Machine-learning estimates, not calculations

compound & symmetry & system & theory & result \\
\hline
4H-SiC & - & Al_Si-Au_Si complex & ML-estimated HSE06 & binding energy (positive if they attract) (Al_Si(-1) + Au_Si(-2) → Al_Si–Au_Si(-3)) -0.67 eV \\
C & Fd-3m & P on C's site next to interstitial F & ML-predicted HSE06 & binding energy for E_F pinned at the valence band's top 0.97 eV \\